The (111) face of Li$_{3}$InP$_{2}$ (I$\bar{4}$2d) was studied in ML-r2SCAN+rVV10, where its ionization potential equals 3.91 eV. The (11$\bar{2}$3) face of La$_{3}$AsTe$_{3}$ (R3c) was studied in ML-r2SCAN+rVV10, where its ionization potential equals 4.59 eV.